# ML estimates

With ML-r2SCAN, we obtain for an AlSc/amorphous silica gate stack (remark: a learned potential made the glass) an unrelaxed W_ad of 2.5 J m-2.
With ML-r2SCAN+rVV10, we obtain for orthorhombic CaKP in Pnma an average electron effective mass of 0.4 m0.